Machine-learning estimates, not calculations

Formula; Method; Remark; Work per unit area to separate the interface into two free surfaces [J m⁻²]
film of SnNb₂O₆(100) on K₂Se(111); ML-predicted r2SCAN+rVV10; -; 0.81
P4/mmm Ba2Nb5O9(001) on I4/mmm Ca4As2O(001); ML-predicted r2SCAN+rVV10; this method failed a lab check: work of separation; 0.93
film of NbIr₃(110) on HfGeTe₄(010); ML-predicted r2SCAN+rVV10; this method failed a lab check: work of separation; 2.43
film of TaS₃(102̄) on CdTe(100); ML-predicted r2SCAN+rVV10; this method failed a lab check: work of separation; 0.22
Pm-3m PrB6(111) on P63/m Ba4Ta2O9(0001); ML-predicted r2SCAN+rVV10; this method failed a lab check: work of separation; 0.62
film of VIr₃(100) on MoP(0001); ML-predicted r2SCAN+rVV10; -; 6.56
film of Ta(100) on V₅Si₃(100); ML-predicted r2SCAN+rVV10; -; 5.74
Fm-3m NiSi2(111) on R-3m Al4C3(0001); ML-predicted r2SCAN+rVV10; this method failed a lab check: work of separation; 0.98